formula, theory, remark, result
Si0.51Mg0.25Ta0.24Ox glass, ML-HSE06 hybrid DFT, a learned potential made the glass, estimated band gap including tail states 5.10 eV
"Ga–Ge–As–Sb glass (8 at.% Ga, 46 at.% Ge, 15 at.% As and 31 at.% Sb)", ML-HSE06 hybrid DFT, a learned potential made the glass, estimated Eg excluding tail states 1.42 eV
amorphous Si10Ge6Se84, ML-r2SCAN+D3, a learned potential made the glass, estimated Eg excluding tail states 1.79 eV
tantalum silicon aluminum yttrium oxynitride glass (Ta0.44Si0.24Al0.24Y0.08O1.162N0.599), ML-r2SCAN meta-GGA, a learned potential made the glass, estimated band gap including tail states 2.67 eV
Al0.61Ge0.21Sr0.18Ox glass, ML-r2SCAN meta-GGA, a learned potential made the glass, estimated band gap including tail states 3.89 eV
amorphous S70Mg30 oxynitride with 28% N, ML-HSE06 hybrid DFT, a learned potential made the glass, estimated band gap including tail states 4.32 eV
"Si–Se–S glass (50 at.% Si, 18 at.% Se and 32 at.% S)", ML-HSE06 hybrid DFT, a learned potential made the glass, estimated Eg excluding tail states 2.65 eV
Al0.6Si0.32Mg0.08Ox glass, ML-HSE06 hybrid DFT, a learned potential made the glass, estimated band gap including tail states 5.43 eV
silicon strontium oxynitride glass (Si0.51Sr0.49O1.08N0.287), ML-r2SCAN meta-GGA, a learned potential made the glass, estimated band gap including tail states 3.15 eV
amorphous As30Se70, ML-r2SCAN+D3, a learned potential made the glass, estimated Eg excluding tail states 1.63 eV
amorphous Si46La38Sc16 oxide, ML-r2SCAN meta-GGA, a learned potential made the glass, estimated band gap including tail states 4.50 eV
LaSiOx glass (La:Si = 80:20), ML-r2SCAN meta-GGA, a learned potential made the glass, estimated band gap including tail states 4.07 eV
"Ga–As–Sb–Te glass (54 at.% Ga, 11 at.% As, 24 at.% Sb and 11 at.% Te)", ML-r2SCAN+D3, a learned potential made the glass, estimated Eg excluding tail states 1.34 eV
Si0.74Sr0.16Mg0.1Ox glass, ML-HSE06 hybrid DFT, a learned potential made the glass, estimated band gap including tail states 5.49 eV
silicon magnesium tantalum oxynitride glass (Si0.65Mg0.18Ta0.17O1.316N0.393), ML-HSE06 hybrid DFT, a learned potential made the glass, estimated band gap including tail states 3.85 eV
amorphous Ti56Al35Sc9 oxide, ML-HSE06 hybrid DFT, a learned potential made the glass, estimated band gap including tail states 4.11 eV